| formula | theory | GB segregation free energy [eV] |
|---|---|---|
| phosphorus in copper at 650 K | ML-r²SCAN | -0.85 |